ML estimates for possibly hypothetical materials:

We ran ML-r²SCAN on Ir2 La1 Sn1 Ti1 [I-4m2] and found that its real part ε$_1$ of the complex permittivity for 633 nm light is 7.9. We ran ML-r²SCAN on Ca1 O9 Sr3 Ti2 [P4/mmm] and found that its real part ε$_1$ of the complex permittivity for 633 nm light is 2.4. When Pt9Cu2In [P4/mmm] is calculated with ML-r²SCAN, the real part ε$_1$ of the complex permittivity for 633 nm light is -15.3. We ran ML-r²SCAN on Ga1 Zn1 [Cmcm] and found that its real part ε$_1$ of the complex permittivity for 633 nm light is -39.2.